Task: estimate the ML-r2SCAN+rVV10 result for Ge8H14C8N4O [P21].
Answer: valence-band hole effective mass 3.09 m₀

Q: What does ML-r2SCAN+rVV10 with HSE06 band edges give for K(110) on TiO2(101) (anatase structure)?
A: The electron Schottky barrier is -0.04 eV.

Q: What does ML-HSE06 give for Pd5 Si1 Sn1 [P3m1]?
A: The estimated energy gap is 0.00 eV.

Task: estimate the ML-RPBE result for the (11-21) surface of ZrNiAl [P-62m].
Answer: DFT (RPBE) adsorption energy for H* -0.90 eV

Q: What does ML-HSE06 give for a chlorine substitutional on oxygen (Cl$_{\mathrm{O}}$) in CuScO$_{2}$ (copper scandium oxide) [R$\bar{3}$m] (remark: further charges may be stable)?
A: The E(-1/0) - E$_{VBM}$ is 2.98 eV.

Task: estimate the ML-r2SCAN result for a (100) slab of Nb4 V5 [I4/mmm].
Answer: E$_{vac}$ − E$_{F}$ 3.75 eV

Q: What does ML-HSE06, on the structure from r2SCAN+U give for O7 Sc2 V2 [I4$_{1}$md]?
A: The ε$_{∞}$ is 5.60.

Task: estimate the ML-r2SCAN result for a neutral nitrogen monovacancy (V$_{\mathrm{N}}$) in C$_{10}$H$_{14}$N$_{2}$O$_{5}$ [P1] (nitrogen-rich environment).
Answer: formation energy 2.27 eV

Q: What does ML-r2SCAN on a learned potential's paths give for vacancy-mediated strontium self-diffusion in Co1 O3 Sr2 [Immm] (ion charge: 2, path: the easiest)?
A: The migration energy is 1.33 eV.

Q: What does ML-r2SCAN give for Hf6 Ti1 Zn5 [Cmmm]?
A: The room-temperature resistivity is 81 micro-ohm cm.

Q: What does ML-r2SCAN give for Ag2 B2 Co6 In1 Rh1 [P6/mmm]?
A: The estimated energy gap is 0.00 eV.

Q: What does ML-r2SCAN give for crystalline TiN on amorphous HfO2 (remark: a learned potential made the glass)?
A: The unrelaxed W$_{ad}$ is 1.80 J m⁻².

Task: estimate the ML-r2SCAN result for the (101) surface of V3Fe5Zn2 [I4/mmm].
Answer: specific surface energy 2.33 J m⁻²

Task: estimate the ML-r2SCAN result for a (111) slab of Ir2 Th2 Tl1 [Cmmm].
Answer: specific surface energy 1.12 J m⁻²

Task: estimate the ML-HSE06 result for K4 Ni1 Si1 Te10 [I4/mcm].
Answer: estimated energy gap 1.01 eV

Task: estimate the ML-r2SCAN+U result for NaCoO2 [P63/mmc] (remark: without LO-TO splitting).
Answer: top zone-centre optical mode 644 cm⁻¹

Q: What does ML-r2SCANh give for O8 Sn1 Ti3 [P2]?
A: The ε$_{∞}$ is 5.40.

Task: estimate the ML-r2SCAN with HSE06 band edges result for a film of Ni$_{2}$Ga$_{3}$ on AlN (0001) (remark: this method failed a lab check).
Answer: electron Schottky barrier 2.52 eV

Task: estimate the ML-r2SCAN+rVV10 result for Ag1 Cs4 Nb2 [Pmmm].
Answer: B$_{0}$ 12.2 GPa

Task: estimate the ML-r2SCAN result for Ge16 La7 Rh16 Y1 [Pmm2].
Answer: ħω_p 3.03 eV

Task: estimate the ML-r2SCAN result for a (01$\bar{1}$5) slab of C2 Nb2 Sc1 [R$\bar{3}$m].
Answer: E$_{vac}$ − E$_{F}$ 3.94 eV

Task: estimate the ML-DD-RSH-CAM result for a germanium substitutional on gallium (Ge$_{\mathrm{Ga}}$) in Ga2 N4 Sr3 [C2/c] (remark: further charges may be stable).
Answer: E(0/+1) - E$_{VBM}$ 3.10 eV

Q: What does ML-r2SCAN+rVV10 give for ML PbI$_{2}$ contacted by TiSe$_{2}$?
A: The work per unit area to rigidly separate the interface is 0.20 J m⁻².

Q: What does ML-r2SCANh give for Ag1 As1 S3 Sr1 [P$\bar{1}$]?
A: The ε(0) is 12.3.

Q: What does ML-r2SCAN+rVV10 give for a TiAl (101)/NiSi$_{2}$ (110) (fluorite type) stack (remark: this method failed a lab check)?
A: The work of separation W$_{sep}$ is 3.23 J m⁻².

Task: estimate the ML-r2SCAN result for Al2 Bi3 La1 Rh4 [Cmcm].
Answer: ħω_p 3.15 eV

Q: What does ML-RPBE give for the (101) surface of AuPd2 [Immm]?
A: The DFT (RPBE) adsorption energy for H* is -0.33 eV.

Q: What does ML-r2SCAN+rVV10 give for Bi1 Cu1 Mn3 Pt1 S6 [Cmc2$_{1}$]?
A: The ħω_p is 1.21 eV.

Q: What does ML-r2SCAN give for PdSeBi4 [P2/m]?
A: The estimated energy gap is 0.00 eV.

Task: estimate the ML-PBEsol result for Mg1 Na3 Si1 [P4/nmm].
Answer: room-temperature resistivity 17.8 micro-ohm cm

Task: estimate the ML-r2SCAN result for a (100) slab of C1 Ge3 O4 [Cmcm].
Answer: ionization potential 6.17 eV

Task: estimate the ML-r2SCAN result for Cu3Au2Zn6 [Pm].
Answer: ħω_p 7.27 eV